Formula; Symmetry; System; Theory; Remark; Result
Ga₂Sr₂SiO₇; P2₁; neutral V_Sr, Sr-rich chemical potentials; ML-r²SCAN; -; defect formation enthalpy ΔHf 10.7 eV
Ga₄Cd₉Mg₃Li₄S₂₀ (-2 2 1) surface; P1; -; ML-r2SCAN+rVV10; -; E_surf 0.6 J/m²
Sr2NdSbO6; P21/c; at 300 K; ML-r²SCAN; -; lattice contribution to thermal conductivity in the isotopically pure limit 2.6 W/mK
LuLa₃O₆; R-3; V_O; an ML model of the study of a defect (r2SCAN, against HSE06's band edges); further charges may be stable; defect formation energy E_f (EF at midgap, most favorable chemical potentials) -1.2 eV
B₃AsH₂C₂; Pmn2₁; V_B, Δμ at the growth limit of lowest defect ΔHf; ML-r2SCAN with HSE06 band edges; further charges may be stable; defect formation enthalpy with the Fermi energy at midgap 3.2 eV
ZnSiAs₂; I-42d; Zn vacancy hopping, ion charge: 2, path: the easiest; ML-r2SCAN on a learned potential's paths; -; migration barrier 1.3 eV
TiPdGe on Si(110), with Cl segregated at the interface; -; -; ML-r2SCAN with HSE06 band edges; this method failed a lab check; Schottky barrier Φn 0.3 eV
TiCrSi2W5; R-3; -; ML-r²SCAN; -; modulus of elasticity in shear 133 GPa